InTaO4 (010) with a Cu3Au (111) overlayer was studied in ML-r²SCAN+rVV10 with HSE06 band edges, where its n-type Schottky barrier height equals 2.1 eV.
Within ML-r²SCAN+rVV10 with HSE06 band edges, Os(0001) on Li2O(111) (antifluorite structure) is found to have an n-type Schottky barrier height of 5.4 eV.
MgCO3 (10−14) with a Ti (0001) overlayer was studied in ML-r²SCAN+rVV10 with HSE06 band edges, where its n-type Schottky barrier height equals 2.1 eV.
Within ML-r²SCAN+rVV10 with HSE06 band edges, LiYF4 (101) with a Tl (0001) overlayer is found to have an n-type Schottky barrier height of 3.5 eV.
baddeleyite-type HfO2 (−111) with a Co (0001) overlayer was studied in ML-r²SCAN+rVV10 with HSE06 band edges, where its n-type Schottky barrier height equals 2.1 eV.
Within ML-r²SCAN+rVV10 with HSE06 band edges, Ir(001) on Si3N4(10−10) (β-silicon nitride structure) is found to have an n-type Schottky barrier height of 3.8 eV.
Al-terminated LiAlO2 (101) with a Cr (110) overlayer was studied in ML-r²SCAN+rVV10 with HSE06 band edges, where its n-type Schottky barrier height equals 2.7 eV.
Os(0001) on LiYF4(101) (scheelite structure) was studied in ML-r²SCAN+rVV10 with HSE06 band edges, where its n-type Schottky barrier height equals 4.5 eV.
Within ML-r²SCAN+rVV10 with HSE06 band edges, Pt(001) on SiO2(001) (α-cristobalite structure) is found to have an n-type Schottky barrier height of 4.1 eV.
LiGaO2 (010) with a NiAl (110) overlayer was studied in ML-r²SCAN+rVV10 with HSE06 band edges, where its n-type Schottky barrier height equals 1.3 eV.
SnO (001) with a Ta (110) overlayer was studied in ML-r²SCAN+rVV10 with HSE06 band edges, where its n-type Schottky barrier height equals -0.1 eV.
Within ML-r²SCAN+rVV10 with HSE06 band edges, K-terminated KMgF3 (001) with an Al (001) overlayer is found to have an n-type Schottky barrier height of 4.4 eV.
Within ML-r²SCAN+rVV10 with HSE06 band edges, Ag(001) on LiF(001) (rock salt structure) is found to have an n-type Schottky barrier height of 6.1 eV.
Within ML-r²SCAN+rVV10 with HSE06 band edges, β-gallia-type Ga2O3 (010) with a Ba (110) overlayer is found to have an n-type Schottky barrier height of 0.4 eV.
KTaO3 (110) with a RuAl (110) overlayer was studied in ML-r²SCAN+rVV10 with HSE06 band edges, where its n-type Schottky barrier height equals -0.2 eV.
Within ML-r²SCAN+rVV10 with HSE06 band edges, ZnO (11−20) with a RuAl (110) overlayer is found to have an n-type Schottky barrier height of 0.0 eV.
YF3 (001) with a Cu3Au (111) overlayer was studied in ML-r²SCAN+rVV10 with HSE06 band edges, where its n-type Schottky barrier height equals 4.6 eV.
AlF3 (01−12) with a Bi (0001) overlayer was studied in ML-r²SCAN+rVV10 with HSE06 band edges, where its n-type Schottky barrier height equals 1.7 eV.
Rh(111) on MgTiO3(10−14) (ilmenite structure) was studied in ML-r²SCAN+rVV10 with HSE06 band edges, where its n-type Schottky barrier height equals 1.5 eV.
α-silicon nitride-type Si3N4 (10−10) with a Pd (111) overlayer was studied in ML-r²SCAN+rVV10 with HSE06 band edges, where its n-type Schottky barrier height equals 4.4 eV.
Within ML-r²SCAN+rVV10 with HSE06 band edges, PbO (001) with a Sn (100) overlayer is found to have an n-type Schottky barrier height of 1.0 eV.
Sr-terminated SrSnO3 (010) with a W (110) overlayer was studied in ML-r²SCAN+rVV10 with HSE06 band edges, where its n-type Schottky barrier height equals -0.2 eV.
BaF2 (111) with a TiAl (101) overlayer was studied in ML-r²SCAN+rVV10 with HSE06 band edges, where its n-type Schottky barrier height equals 2.2 eV.
Pd(111) on SrHfO3(001) (orthorhombic perovskite structure) was studied in ML-r²SCAN+rVV10 with HSE06 band edges, where its n-type Schottky barrier height equals 2.7 eV.
KCl (110) with a NiAl (110) overlayer was studied in ML-r²SCAN+rVV10 with HSE06 band edges, where its n-type Schottky barrier height equals 3.1 eV.
NaCl (110) with a La (111) overlayer was studied in ML-r²SCAN+rVV10 with HSE06 band edges, where its n-type Schottky barrier height equals 1.4 eV.
Within ML-r²SCAN+rVV10 with HSE06 band edges, Tl(0001) on LaOBr(001) (matlockite structure) is found to have an n-type Schottky barrier height of 1.0 eV.
Sr-terminated SrHfO3 (010) with a Fe (110) overlayer was studied in ML-r²SCAN+rVV10 with HSE06 band edges, where its n-type Schottky barrier height equals 1.9 eV.
LiNbO3 (11−20) with an Os (0001) overlayer was studied in ML-r²SCAN+rVV10 with HSE06 band edges, where its n-type Schottky barrier height equals 1.4 eV.
Within ML-r²SCAN+rVV10 with HSE06 band edges, ZnGa2O4 (001) with a Ni (001) overlayer is found to have an n-type Schottky barrier height of 1.1 eV.
CaSnO3 (001) with a K (110) overlayer was studied in ML-r²SCAN+rVV10 with HSE06 band edges, where its n-type Schottky barrier height equals 0.2 eV.
ThO2 (110) with a Nb (110) overlayer was studied in ML-r²SCAN+rVV10 with HSE06 band edges, where its n-type Schottky barrier height equals 1.9 eV.